{"formula": "Ti6In2Ge", "sg": "P-62m", "xc": "ML-r2SCAN", "shear modulus [GPa]": 55}
{"formula": "orthorhombic Mg6GaGe2", "sg": "Immm", "xc": "ML-PBEsol", "shear modulus [GPa]": 33}
{"formula": "hexagonal Mg2Zn8Fe4Ir5", "sg": "P6/mmm", "xc": "ML-r2SCAN", "shear modulus [GPa]": 57}
{"formula": "monoclinic Ra15CaCu8O24", "sg": "C2", "xc": "ML-r2SCAN+U", "shear modulus [GPa]": 37}
{"formula": "orthorhombic SrLa5Au6", "sg": "Cmmm", "xc": "ML-r2SCAN", "shear modulus [GPa]": 20}
{"formula": "rhombohedral Pd4Sb3Te5", "sg": "R3", "xc": "ML-r2SCAN+rVV10", "shear modulus [GPa]": 34}
{"formula": "Li2TmScCl4F4", "sg": "Cm", "xc": "ML-r2SCAN", "shear modulus [GPa]": 16}
{"formula": "rhombohedral Ce7Hf2FeIr3W3", "sg": "R-3m", "xc": "ML-r2SCAN", "shear modulus [GPa]": 36}